- BaSr17La4Sm6Ge6 (P4/nmm): ML-r2SCAN meta-GGA (remark: 4f levels left out) predicted band gap 0.00 eV